Machine-learning estimates, not calculations

h-BN [P63/mmc], interstitial Co next to interstitial Cu; ML-hybrid DFT (HSE06) (remark: shallow levels aren't counted); Ec − ε(+2/+1) 2.86 eV
hexagonal lanthanum(III) oxide, Ge_La-Sc_La associate; ML-estimated hybrid DFT (HSE06) (remark: shallow levels aren't counted); Ec − ε(+2/+1) 4.73 eV
elemental silicon (Si), Clᵢ-Feᵢ associate; ML-predicted hybrid DFT (HSE06) (remark: shallow levels aren't counted); Ec − ε(+2/+1) 1 eV
4H-carborundum [P6₃mc, No. 186], P_Si-v_C associate; surrogate hybrid DFT (HSE06) (remark: shallow levels aren't counted); Ec − ε(+2/+1) 2.17 eV
baddeleyite-type hafnium dioxide, Al_Hf-P_O associate; estimated hybrid DFT (HSE06) (remark: shallow levels aren't counted); Ec − ε(+6/+4) 4.48 eV
molybdenite (molybdenum(IV) sulfide) [P6₃/mmc, No. 194], La_Mo-Re_Mo associate; surrogate hybrid DFT (HSE06) (remark: shallow levels aren't counted); Ec − ε(0/−1) 0.02 eV